Surrogate-model predictions

Formula & Functional & Remark & W$_{sep}$ [J/m²] \\
\hline
BaBr$_2$(101) with a TaSi$_2$(10-10) overlayer & ML-estimated r2SCAN+rVV10 & this method failed a lab check: work of separation & 0.88 \\
CaSb$_2$O$_6$(10-11) with a SrSn(010) overlayer & ML-estimated r2SCAN+rVV10 & this method failed a lab check: work of separation & 1.6 \\
NbSe$_2$(0001) with a LaRu$_2$(111) overlayer & ML-estimated r2SCAN+rVV10 & - & 2.09 \\
Nb$_5$Te$_4$(110) with an Y$_3$Ge$_5$(010) overlayer & ML-estimated r2SCAN+rVV10 & - & 1.09 \\